1. Sr<sub>2</sub>Sb<sub>5</sub>Ga<sub>4</sub> (space group Fmmm, #69): ML-r²SCAN interband part of Im ε(ω) at a photon energy of 1.25 eV 14